Machine-learning estimates, not calculations

crystal, symmetry, case, method, remark, result
monoclinic HfO₂, #14, lithium-yttrium pair (Liᵢ–Y_Hf), ML-predicted HSE06 hybrid DFT, -, "pair binding energy (EF at midgap, positive if bound) 0.32 eV"
4H-SiC, #186, chromium-magnesium pair (Crᵢ–Mg_Si), estimated HSE06 hybrid DFT, shallow levels aren't counted, (+/0) level's depth below the conduction band minimum 2.59 eV